Neural-network predictions for possibly hypothetical materials (not simulated directly)

| Crystal | Symmetry | Theory | Predicted electronic band gap [eV] |
|---|---|---|---|
| Ba2W4S3Se7 | R32 | ML-G0W0 with spin-orbit coupling | 1.84 |
| SnBaTeO6 | P3_112, trigonal | ML-HSE06 | 4.62 |
| MgAs2 | P4_12_12, tetragonal | ML-HSE06 | 1.80 |
| Se8S | C2, monoclinic | ML-GW (G₀W₀@r2SCAN) | 1.84 |
| PdTe3 | C2 | ML-HSE06 | 0.00 |
| Ca2ScTcO6 | P21/c | ML-HSE06 | 1.16 |
| Hf7TiBa24O40 | I-4m2, tetragonal | ML-HSE06 | 4.17 |
| CoAl2AcSrO2 | Cc, monoclinic | ML-HSE06 | 0.08 |
| PuPb2Zn3Te6 | C2/m, monoclinic | ML-HSE06 | 0.41 |
| InAg2BaSe4 | P-3m1, trigonal | ML-HSE06 | 0.00 |
| Ti2Ir2BiSb | Pm | ML-HSE06 | 1.41 |
| Cu2In2Cl5 | Pnma, orthorhombic | ML-HSE06 | 0.39 |
| Ca3Zn2BiAu6 | Cmcm | ML-HSE06 with spin-orbit coupling | 0.00 |
| Ce2Si2S7 | P-1, triclinic | ML-HSE06 | 3.37 |
| Fe3InO2F6 | P-1, triclinic | ML-HSE06 | 1.26 |
| Co2NiBaF8 | P-1, triclinic | ML-HSE06 | 4.71 |
| SnPt3O8 | P2/m, monoclinic | ML-HSE06 | 2.08 |
| Mg5Si2Sb2P4 | I4_1/acd, tetragonal | ML-GW (G₀W₀@r2SCAN) | 1.77 |
| LaHfSbO5 | P2 | an ML model of an optimally tuned hybrid with spin-orbit coupling | 4.26 |
| Nb2Sc10Ba2N5O13 | Cmcm, orthorhombic | ML-HSE06 | 0.00 |
| orthorhombic lanthanum rhodium oxide | - | ML-GW (G₀W₀@r2SCAN) | 1.51 |
| NpTh3Se4 | Pm-3m, cubic | ML-HSE06 | 0.00 |
| Au2GdInS6 | P2_1, monoclinic | ML-HSE06 | 1.75 |
| Hf7Cs3BCl20 | P1, triclinic | ML-HSE06 | 1.81 |